Rough figures, taken from calculations and perturbed at random.

When Na$_{\mathrm{i}}$ migration in bixbyite indium oxide (q=+1) is treated with approximate HSE06, the E$_{mig}$ for 3D diffusion is 0.80 eV.
For Cl migration by the interstitial mechanism in InP (F-43m, zinc-blende, charge +1), approximate r²SCAN gives the E$_{mig}$ for 3D diffusion as 1.57 eV.
We consider F$_{\mathrm{i}}$ migration in iridium, for which the approximate r²SCAN E$_{mig}$ for 3D diffusion is 1.87 eV.
Our approximate r²SCAN estimate of the (0 0 1) in-plane migration barrier for vacancy-assisted diffusion of substitutional Ag on Ta sites in WC-type tantalum nitride is about 3.31 eV.
Applied to P migration by the vacancy mechanism in GaAs (F-43m, zinc-blende, on As's site, paired with a vacancy of As, charge +1), approximate HSE06 gives the E$_{mig}$ for 3D diffusion as 2.63 eV.
